This document contains no calculations or measurements, only machine-learned estimates of what each named method would give. Some random noise has been added.

For a system consisting of one S atom in place of a host Ge atom at the interface of Ge(111) with an overlayer of Zr2Si (relaxed from COD 2310931) (remark: an idealized interface), the ML-predicted r2SCAN interfacial segregation energy is -3.5 eV.
With the ML-predicted r2SCAN functional, the segregation energy per atom (most stable interface position minus a position inside the semiconductor) for a single Na interstitial placed at the TiPt3 (relaxed from COD 1539263)-on-Si(111) interface (remark: an idealized interface) works out to -2.37 eV.
Property: bulk-to-interface segregation energy; system: interstitial Sc at the Si(001) face beneath a layer of Pd3B (remark: an idealized interface); ML-predicted r2SCAN value: -3.8 eV.
For one Ni atom in an interstitial position at the interface between Sr (fcc) and Si(001) (remark: an idealized interface), the ML-predicted r2SCAN segregation energy (minimum dopant energy over interface sites minus its energy within the semiconductor) is -0.80 eV.
Question: For one Ru atom in an interstitial position in the interfacial region of TiGe2/Si(111) (remark: an idealized interface), what is the best-site segregation energy in ML-predicted r2SCAN? Answer: about -2.0 eV.
For reference, the ML-predicted r2SCAN segregation energy per atom (most stable interface position minus a position inside the semiconductor) for Zn on a host lattice site in the interfacial region of TaRu/Ge(001) (remark: an idealized interface) is -1.1 eV.
ML-predicted r2SCAN | Bi on the Si sublattice at the plane of contact between Mg and SiGe(001) (remark: an idealized interface) | segregation energy (dopant energy at the best interface site minus that inside the semiconductor) | -2.75 eV
ML-predicted r2SCAN interfacial segregation energy for the Cd/Si(111) interface with the Be-on-Si substitution (remark: an idealized interface): -0.77 eV.
